# Values estimated by a neural network for materials that may not exist

Task: estimate the ML-r²SCAN+rVV10 result for Tl(0001) on Li3PO4(010) (lithiophosphate structure) (remark: this method failed a lab check).
Answer: ideal work of separation (W_sep) 0.34 J m-2

Q: What does ML-r²SCAN+rVV10 give for Ta(110) in contact with HfSiO4(101) (remark: this method failed a lab check)?
A: The ideal work of separation (W_sep) is 1.91 J m-2.